Estimates for ideal, clean interfaces

Fe3O4(110) [Fd-3m] on a LaLuO3(001) [Pnma] substrate by ML-predicted r²SCAN+rVV10 (remark: this method failed a lab check: work of separation) => work of separation 2.41 J/m²
NiSi2(111) [Fm-3m] on a PtSn2(110) [Fm-3m] substrate by ML-predicted r²SCAN+rVV10 => work of separation 1.59 J/m²
Pb(100) [Fm-3m] on an InTaO4(110) [P2/c] substrate by ML-predicted r²SCAN+rVV10 (remark: this method failed a lab check: work of separation) => work of separation 0.74 J/m²
Co2MnSi(110) [Fm-3m] on a BaTe3(001) [P-42_1m] substrate by ML-predicted r²SCAN+rVV10 (remark: this method failed a lab check: work of separation) => work of separation 1.55 J/m²
Nb(110) [Im-3m] on an AuSn(10-10) [P6_3/mmc] substrate by ML-predicted r²SCAN+rVV10 => work of separation 2.9 J/m²
BiCuS2(001) [Pnma] on a CsO(010) [Immm] substrate by ML-predicted r²SCAN+rVV10 => work of separation 0.53 J/m²
SrZrO3(100) [Pm-3m] on a KYS2(0001) [R-3m] substrate by ML-predicted r²SCAN+rVV10 => work of separation 0.57 J/m²
Pm-3m HfRu(111) on Fd-3m SrPd2(100) by ML-predicted r²SCAN+rVV10 => work of separation 3.04 J/m²
Cmcm Y3Ge4(001) on R-3c IrF3(01-12) by ML-predicted r²SCAN+rVV10 (remark: this method failed a lab check: work of separation) => work of separation 2.48 J/m²
Al(001) on MgO(110) (rock salt structure) by ML-predicted r²SCAN+rVV10 (remark: this method failed a lab check: a work of adhesion's change between two substrates) => work of separation 1.68 J/m²
Be(0001) bonded to B-terminated MoB2(0001) (rhombohedral MoB2 type) by ML-predicted r²SCAN+rVV10 (remark: this method has passed no lab check, and failed one on pairs that react) => work of separation 2.92 J/m²
Fe(110) [Im-3m] on a CaTi2O4(001) [Cmcm] substrate by ML-predicted r²SCAN+rVV10 => work of separation 2.76 J/m²